A fitted model's guesses (not simulated directly)

[ML-r2SCAN shifted to the HSE06 gap] praseodymium oxytelluride in P-3m1: birefringence at 589 nm = 0.08
[ML-r2SCAN+rVV10 shifted to the HSE06 gap] C9H4N3OSTl in P21/c: birefringence at 589 nm = 0.5
[ML-r2SCAN shifted to the HSE06 gap] vanadium gallium fluoride (VGaF6) in R-3: birefringence at 589 nm = 0.005
[ML-r2SCAN+rVV10 shifted to the HSE06 gap] C14H19BiO2 in P21: birefringence at 589 nm = 0.11
[ML-r2SCAN+U shifted to the HSE06 gap] Fe2TiV3(SbO4)6 in P1: birefringence at 589 nm = 0.19
[ML-r2SCAN+U shifted to the HSE06 gap] calcium metastannate in P63cm: birefringence at 589 nm = 0.04
[ML-r2SCAN+rVV10 shifted to the HSE06 gap] RbMg4P2As in P4/mmm: birefringence at 589 nm = 0.05
[ML-r2SCAN+rVV10 shifted to the HSE06 gap] cadmium indium selenide (Cd2In2Se5) in Pnma: birefringence at 589 nm = 0.17
[ML-r2SCAN+U+rVV10 shifted to the HSE06 gap] TlCrSnCl6 in P312: birefringence at 589 nm = 0.07
[ML-r2SCAN shifted to the HSE06 gap] Ag2P4O11 in C2/m: birefringence at 589 nm = 0.03
[ML-r2SCAN+rVV10 shifted to the HSE06 gap] germanium(II) bromide in P21/c: birefringence at 589 nm = 0.14
[ML-r2SCAN shifted to the HSE06 gap] CaZn2Se3 in Cc: birefringence at 589 nm = 0.05